ML estimates for possibly hypothetical materials:

With ML-r2SCAN, we obtain for WPd2Zn (P4/mmm) an intensity reflection coefficient at 450 nm of 53 %.
Calculations on TlOsF5 (#71) with ML-r2SCAN with spin–orbit coupling yield a SOC-induced conduction-band spin splitting of 0 meV.
Calculations on In3Zn (#4) with ML-r2SCAN yield an imaginary dielectric function ε_2 (interband only) at 1.25 eV of 54.
Calculations on SnSi4O9 (#5) with ML-HSE06 yield an estimated direct band gap of 5.4 eV.
Calculations on Y6Al5Ga (#65) with ML-r2SCAN yield an imaginary dielectric function ε_2 (interband only) at 2 eV of 31.
With ML-r2SCAN, we obtain for AgCSeS (Cc) a maximum longitudinal g coefficient of 112 mV m/N.
Calculations on ZnBOS (#24) with ML-r2SCAN yield a (e_31,f²/ε)_max of 1.4 GPa.
With ML-r2SCAN, we obtain for Ca3RuGe3 (C2/m) a luminous transmittance of a 10 nm thick film of 31 %.
Calculations on NaLi2As (#59) with ML-r2SCAN yield an I_IR of the strongest band of 288 km/mol.
Calculations on DyY3SnSb2Se (#164) with ML-r2SCAN+rVV10 yield a minimum plasma energy ħω_p of 1.8 eV.
With ML-r2SCAN, we obtain for Ba2ZnSbO6 (#225) a Poisson's ratio σ of 0.32.
With ML-r2SCAN, we obtain for Y14ZnCu10Bi28Pd21 (#189) a luminous transmittance of a 10 nm thick film of 23 %.